Surrogate-model predictions for known or invented materials (not first-principles results).

We ran ML-r2SCAN+rVV10 on the InF3(0001)/PtGe(001) interface, fit 2 (remark: this method failed a lab check) and found that its interfacial work of separation is 0.96 J m⁻². We ran ML-r2SCAN+rVV10 on the Pt6Si5(001)/Ni2Ge(101) interface (remark: this method failed a lab check) and found that its interfacial work of separation is 3.42 J m⁻². We ran ML-r2SCAN+rVV10 on the YB2(10-11)/Pd(111) interface (remark: this method failed a lab check) and found that its interfacial work of separation is 3.91 J m⁻². We ran ML-r2SCAN+rVV10 on the GeSe(100)/NaF(100) interface (remark: this method failed a lab check) and found that its interfacial work of separation is 0.25 J m⁻². We ran ML-r2SCAN+rVV10 on the Pt(111)/GaP(111)B interface (remark: this method failed a lab check) and found that its interfacial work of separation is 3.07 J m⁻². We ran ML-r2SCAN+rVV10 on Fm-3m KCl(100) on Im-3m Mo(110) (remark: this method failed a lab check) and found that its interfacial work of separation is 0.59 J m⁻². When Cmcm SrSn(010) on I-42d CuSiS2(110) is calculated with ML-r2SCAN+rVV10 (remark: this method failed a lab check), the interfacial work of separation is 0.91 J m⁻². We ran ML-r2SCAN+rVV10 on the Ba3P2O8(0001)/CuBr(110) interface (remark: this method failed a lab check) and found that its interfacial work of separation is 0.21 J m⁻². We ran ML-r2SCAN+rVV10 on the AgScO2(0001)/Ca2SnO4(111) interface (remark: this method failed a lab check) and found that its interfacial work of separation is 1.58 J m⁻². We ran ML-r2SCAN+rVV10 on Pmmn Cu3Al(100) on Fm-3m DyH2(111) (remark: this method failed a lab check) and found that its interfacial work of separation is 2.05 J m⁻². When the YGe3(001)/AlF3(01-12) interface is calculated with ML-r2SCAN+rVV10 (remark: this method failed a lab check), the interfacial work of separation is 0.58 J m⁻². When the Au(111)/CuGaS2(110) interface is calculated with ML-r2SCAN+rVV10 (remark: this method failed a lab check), the interfacial work of separation is 0.98 J m⁻². When the ZrSiS(001)/AlN(11-20) interface, fit 3 is calculated with ML-r2SCAN+rVV10 (remark: this method failed a lab check), the interfacial work of separation is 0.63 J m⁻². We ran ML-r2SCAN+rVV10 on the Pb(100)/orthorhombic CsPbBr3(010) interface (remark: this method failed a lab check) and found that its interfacial work of separation is 0.37 J m⁻². We ran ML-r2SCAN+rVV10 on the CdGeAs2(100)/InSe(0001) [P-6m2] interface (remark: this method failed a lab check) and found that its interfacial work of separation is 0.24 J m⁻². We ran ML-r2SCAN+rVV10 on the TaGe2(0001)/Sb(0001) interface (remark: this method failed a lab check) and found that its interfacial work of separation is 1.15 J m⁻². When the MgO(100)/Ag2GeO3(011) interface is calculated with ML-r2SCAN+rVV10 (remark: this method failed a lab check), the interfacial work of separation is 1.00 J m⁻². We ran ML-r2SCAN+rVV10 on the Sb(0001)/LaCu2(0001) interface (remark: this method failed a lab check) and found that its interfacial work of separation is 1.66 J m⁻². We ran ML-r2SCAN+rVV10 on the ZrPtGe(100)/CaSc2O4(100) interface (remark: this method failed a lab check) and found that its interfacial work of separation is 1.97 J m⁻². When the ZrGeO4(112)/Ca4P2O(001) interface, fit 2 is calculated with ML-r2SCAN+rVV10 (remark: this method failed a lab check), the interfacial work of separation is 1.58 J m⁻². When the monoclinic BiVO4(010)/t-ZrO2(001) interface is calculated with ML-r2SCAN+rVV10 (remark: this method failed a lab check), the interfacial work of separation is 2.10 J m⁻². We ran ML-r2SCAN+rVV10 on P63/mmc Ti2AlC(0001) on Pmn21 Cu3PSe4(010) (remark: this method failed a lab check) and found that its interfacial work of separation is 3.66 J m⁻². We ran ML-r2SCAN+rVV10 on the NdSb(100)/TaB2(10-12) interface (remark: this method failed a lab check) and found that its interfacial work of separation is 2.05 J m⁻². When the Bi(0001)/In(101) interface, fit 2 is calculated with ML-r2SCAN+rVV10 (remark: this method failed a lab check), the interfacial work of separation is 0.60 J m⁻². When the NdCd(110)/hexagonal BN(0001) interface is calculated with ML-r2SCAN+rVV10 (remark: this method failed a lab check), the interfacial work of separation is 0.35 J m⁻². When Fd-3m ZnCr2O4(110) on Pnnm FeSe2(010) is calculated with ML-r2SCAN+rVV10 (remark: this method failed a lab check), the interfacial work of separation is 1.30 J m⁻². When P4/mmm FeNi(001) on Im-3m W(111), fit 4 is calculated with ML-r2SCAN+rVV10 (remark: this method failed a lab check), the interfacial work of separation is 4.79 J m⁻². When the NbSe3(001)/MgO(100) interface is calculated with ML-r2SCAN+rVV10 (remark: this method failed a lab check), the interfacial work of separation is 0.36 J m⁻². We ran ML-r2SCAN+rVV10 on the Cu2S(100)/ZrIr3(111) interface (remark: this method failed a lab check) and found that its interfacial work of separation is 2.52 J m⁻². We ran ML-r2SCAN+rVV10 on R-3m YOF(0001) on F-43m ZnS(110) (remark: this method failed a lab check) and found that its interfacial work of separation is 0.46 J m⁻². When the NiSi(011)/TaAs(001) interface, fit 3 is calculated with ML-r2SCAN+rVV10 (remark: this method failed a lab check), the interfacial work of separation is 4.22 J m⁻². We ran ML-r2SCAN+rVV10 on the PtSi(011)/PdSe2(001) interface (remark: this method failed a lab check) and found that its interfacial work of separation is 0.96 J m⁻².